Predictions of a model fitted to DFT (not first-principles results):

[ML-r²SCAN] AsO9V3 (Cmc21, orthorhombic): log-log slope of magnetic moment versus volume = 0.06